Every entry in this file is a machine-learned estimate of what the listed functional would return, not a calculated or measured result. Some random noise has been added.

System: an adsorbed oxygen atom next to oxygen at a site normally held by Se in WSe2 monolayer; functional: estimated HSE06; defect-pair binding energy (all species neutral, positive for attraction): 0.0 eV.
Entry for the S–Na complex (Sᵢ–Naᵢ) in monoclinic ordered Hf₀.₅Zr₀.₅O₂ (Pc, modeled as an ordered alloy): estimated HSE06 binding energy (positive if they attract) (between neutral defects) = about 3.3 eV.
Entry for a layer of Ga (010) on a substrate of NiSi2 (110) (fluorite structure) with 8.8 atoms of sulfur per square nanometre sandwiched between them (remark: this method has passed no lab check, and failed one on pairs that react): estimated r²SCAN+rVV10 relaxed adhesion energy (work per area to split the interface, minimized over which surface keeps the impurity) = 0.9 J m⁻².
If estimated r2SCAN is used for an interface holding a sheet density of 8.6e14 nitrogen atoms per cm² between Tl (0001) and V-terminated VB2 (0001) (aluminium diboride structure) (remark: not checked against measurements), the resulting interfacial work of separation is about 0.8 J m⁻².
When the V/Si (110) interface with indium substituting for Si (remark: an idealized interface) is treated with estimated r2SCAN, the segregation energy (minimum dopant energy over interface sites minus its energy within the semiconductor) is -1.3 eV.
In the case of B on Ge's site next to interstitial Li in zinc-blende SiGe (F-43m, an ordered alloy), the pair binding energy for neutral pair from neutral constituents (> 0 is attractive) from estimated HSE06 is 1.49 eV.
What does estimated r²SCAN+rVV10 give for the relaxed work of separation of Ru (0001) on YVO4 (110) (zircon structure) with nitrogen at a dose of 2.1e14 cm^-2 between them (remark: this method failed a lab check: a work of adhesion's change between two substrates)? 1.2 J m⁻².
As for an extra nickel atom between lattice sites held at the B4V complex in germanium (Ge), the trap binding energy (last interstitial only, all species neutral, positive if trapped) with estimated HSE06 comes out at about 1.7 eV.
If you need the complex binding energy for neutral defects (> 0 is attractive) for an Ag-for-Si substitution neighboring a Li-for-Si substitution (Ag_Si–Li_Si) in zinc-blende Si0.5Ge0.5 (ordered alloy phase), estimated HSE06 gives 0.5 eV.
The estimated r²SCAN+rVV10 interfacial work of separation (both surfaces relaxed, impurity retained by the one that binds it more strongly) for a film of Ag (111) on B-terminated TiB2 (0001) (aluminium diboride structure) with sulfur at 3.6 atoms per nm² at the interface (remark: this method has passed no lab check, and failed one on pairs that react) is 1.54 J m⁻².
The predicted E_b (positive = bound) for neutral pair from neutral constituents for H at the As position neighboring Pt at an interstitial site in zinc blende gallium monoarsenide (F-43m, #216), using estimated HSE06, is 2.8 eV.
This section concerns the Zn-Bi pair (ZnSc–BiO) in cubic scandia (#206), whose binding energy (positive if they attract) (between neutral defects) in estimated HSE06 is 2.20 eV.
The predicted relaxed separation energy per unit area for the Ni (111)-on-ZrO2 (100) (polar orthorhombic hafnia structure) interface carrying 6.5 atoms/nm² of boron (remark: not checked against measurements), using estimated r2SCAN, is 1.69 J m⁻².
The relaxed work of adhesion that estimated r²SCAN+rVV10 assigns to the CuAu (101)/Li3PO4 (110) (lithiophosphate structure) interface after the addition of a sheet density of 1.2e15 hydrogen atoms per cm² (remark: this method failed a lab check: a work of adhesion's change between two substrates) is 0.4 J m⁻².
For the Co_i-H_i complex in baddeleyite (zirconia), the estimated HSE06 binding energy of the complex for neutral defects (positive if bound) is 0.48 eV.
Result for CuAu (101)/TaSi2 (11-21) (C40 structure) with chlorine at 0.50 monolayer coverage between film and substrate (remark: not checked against measurements), estimated r2SCAN level, relaxed work of separation (impurity left on the energetically preferred surface): about 0.1 J m⁻².
